Estimates for ideal, clean interfaces

| Crystal | Theory | Remark | W_sep [J/m2] |
|---|---|---|---|
| rhombohedral Ti2O3(01-12) grown on cubic ZrO2(110) | surrogate r2SCAN+rVV10 | this method failed a lab check: work of separation | 2.23 |